Machine-learning estimates, not calculations

Crystal, Space group, Case, Functional, Fixed-charge binding energy for B_Al(0) + Mn_i(0) → B_Al–Mn_i(0) [eV]
α-Al2O3, R-3c, B at a site normally held by Al and a single Mn interstitial side by side, estimated HSE06, 1.48